Surrogate-model predictions

| compound | symmetry | system | method | result |
|---|---|---|---|---|
| wurtzite AlN | - | arsenic substituting for nitrogen paired with barium at an aluminum site | surrogate HSE06 | fixed-charge binding energy for As_N(+2) + Ba_Al(+1) → As_N–Ba_Al(+3) 2.35 eV |
| crystalline InGaZnO4, with Ga and Zn ordered in rows | - | Cd_In substitutional defect directly beside a single Cd atom replacing Ga | ML-predicted HSE06 | binding energy at E_F = the valence band's top 0.21 eV |
| bixbyite Sc2O3 | - | Ba substituting for Sc with the H interstitial as its nearest neighbour | ML-HSE06 | Fermi-level-dependent binding energy at the conduction band's bottom 0.01 eV |
| beta-Si3N4 | P63/m | Zn on the Si sublattice and Al substituting for Si on neighbouring sites | surrogate HSE06 | neutral-state association energy 0.38 eV |
| wurtzite ZnO | P63mc | substitutional Nb on the Zn sublattice paired with an extra, interstitial H atom | ML-HSE06 | binding energy (positive if they attract) (Nb_Zn(+1) + H_i(+1) + 2 e⁻ → Nb_Zn–H_i(0)) -0.33 eV |
| cubic Y2O3 | - | P substituting for O and the Fe interstitial side by side | ML-predicted HSE06 | binding energy (positive if they attract) (P_O(+3) + Fe_i(+2) → P_O–Fe_i(+5)) -0.44 eV |
| h-BN | - | substitutional Sc on the B sublattice next to a Co interstitial | ML-predicted HSE06 | binding energy of the pair in charge state +1 0.78 eV |
| zinc-blende InP | - | As_In-V_P pair | ML-HSE06 | fixed-charge binding energy (q = -1) 1.08 eV |
| 3C-SiC | - | missing C atom beside Ag substituting for C | estimated HSE06 | binding energy for Ag_C(-2) + v_C(+2) → Ag_C–v_C(0) 3.78 eV |
| silicon | - | O interstitial beside a Cu_i interstitial | estimated HSE06 | neutral binding energy 0.24 eV |
| HfO2 | Pca21 | Ta_Hf substitutional defect and the B-on-Hf substitution side by side | ML-estimated HSE06 | binding energy (positive if they attract) (B_Hf(-2) + Ta_Hf(-4) → B_Hf–Ta_Hf(-6)) -0.31 eV |
| α-Al2O3 | - | Li on Al's site next to Sn on Al's site | estimated HSE06 | binding energy of the neutral pair 5.56 eV |
| m-ZrO2 | - | nearest-neighbor pair of an extra, interstitial Co atom and Sr substituting for Zr | ML-predicted HSE06 | binding energy associated with Sr_Zr(-2) + Co_i(+2) → Sr_Zr–Co_i(0) 1.15 eV |
| rhombohedral LaAlO3 | - | F substituting for O next to a Cl_i interstitial | ML-HSE06 | equilibrium binding energy at mid-gap 0.29 eV |
| ZrSiO4 | I41/amd | complex of magnesium replacing a silicon atom and substitutional sodium on the silicon sublattice | ML-predicted HSE06 | neutral binding energy 1.85 eV |
| cubic diamond (C) | - | single Bi atom replacing C directly beside a single N atom replacing C | ML-predicted HSE06 | binding energy (positive if they attract) (Bi_C(-1) + N_C(-1) → Bi_C–N_C(-2)) 2.22 eV |